Estimates, from a fitted model

Columns: ML-estimated fundamental band gap [eV]; ML-estimated volume per atom [Å³]
Rb0.9Cs0.1I, 5.76 49.5
Ga0.4In0.6N, 1.61 13.68
Au0.4Er0.6PO4, 3.11 13.27
R-3c Al0.5Gd1.5O3, 6.14 13.56
Sn0.3Pb0.7O, 1.56 19.35
Mn2TeSe0.99S0.01, 2.41 25.7
RuNiBa2O6, 0.79 13.33
I-42d Rb0.08K0.92GaS2, 3.64 25.0
KAl0.2In0.8SnSe4, 2.04 31.3
LaCa2KTe2S2, 2.92 30.4
Pb2Nb2O7, 3.40 14.38
P-43n K4SnSe4, 2.19 34.3
HgSrSiSe4, 2.59 27.1
P-1 TeC4H2S, 1.95 16.12
P42/mnm Ge0.969Ga0.026W0.0005Mo0.0045O2, 4.55 9.36
RbLi0.7Na0.3Cl2, 7.99 26.8
Ba3N2, 0.82 27.6
SnAg2CdO4, 2.00 14.88
DyNb0.04Ta0.96O4, 4.93 12.34
ZnTe0.9S0.1, 2.20 27.2
InSb0.98Ge0.02, 0.22 34.1
Y2.4La0.6Fe5O12, 1.97 11.97
Cs2WO1.62Cl4.38, 2.57 28.3
Na4Dy2Se3O10, 4.75 14.66
Cs0.95Eu0.05, 2.94 105.5
Sc12GeO20, 5.89 11.86
TaPtH6C2Br5, 2.10 17.94
Co2Be3Ge6O18, 4.00 11.58
SiHg2Se4, 1.61 25.6
PrIn3O6, 3.11 13.45
PtCsPSe6, 1.59 29.2
Y6Rb4Si5O21, 6.54 14.36